Estimated by a model fitted to DFT

[ML-HSE06] 3C-SiC (F-43m), nearest-neighbor pair of a Si_C substitution and germanium at a silicon site: binding energy associated with Ge_Si(0) + Si_C(0) → Ge_Si–Si_C(0) = 0.06 eV